NaTaO3(120) (orthorhombic perovskite type) covered by CuPd(110) by ML-r²SCAN+rVV10 (remark: this method failed a lab check) → reversible work per unit area to separate the interface into two free surfaces 0.82 J/m²
BLu2Co4N9 (space group P3m1, no. 156) by ML-DFT-r2SCAN → formation energy per atom -0.44 eV atom⁻¹
SrAcTiO4 (space group I4mm, no. 107) by ML-r²SCAN+U → formation energy per atom -3.41 eV atom⁻¹
Rh8Ni23Cu (space group P4/mmm, no. 123) by ML-DFT-r2SCAN → formation energy per atom 0.03 eV atom⁻¹
c-BN(110)–AuCu interface by ML-r²SCAN with HSE06 band edges (remark: this method failed a lab check) → n-type Schottky barrier 2.52 eV
PbP2O6 (space group P-31m, no. 162) by ML-DFT-r2SCAN → static dielectric constant 18.0
MgFeOF3 (space group P21/m, no. 11), (10-1)-oriented surface by ML-r²SCAN+U → valence band maximum below the vacuum level 7.06 eV
CaZn3Si9As6S10 (space group C2) by ML-r²SCANh → static dielectric constant 9.2
Fe3Hg2C4 (space group Immm, no. 71) by ML-DFT-r2SCAN → bulk modulus 90 GPa
Te2PI4Cl (space group Pnnm, no. 58) by ML-r²SCAN+rVV10 → formation energy per atom -0.16 eV atom⁻¹
GaSe(0001) (P-6m2) on trigonal HfS2(0001) by ML-r²SCAN+rVV10 with HSE06 band edges → hole barrier from the film into the substrate 1.33 eV
NaFeO2 (space group P63mc), (10-10) surface by ML-DFT-r2SCAN → surface formation energy 0.77 J/m²
film of cubic Li(110) on orthorhombic ZrGeTe4(010) by ML-r²SCAN+rVV10 (remark: this method failed a lab check) → work per unit area to separate the interface into two free surfaces 1.23 J/m²
Mn2Ni9Zn (space group P4/mmm, no. 123), neutral nickel vacancy, Ni-rich regime by ML-DFT-r2SCAN → formation energy 1.61 eV
In in the Al matrix (T = 450 K) by ML-DFT-r2SCAN → ΔG_seg (bulk → GB) -0.52 eV
shandite-type Co3InSnS2, calculated at 300 K by ML-DFT-r2SCAN → lattice thermal conductivity κ_pure of isotopically pure material 5.4 W/(m·K)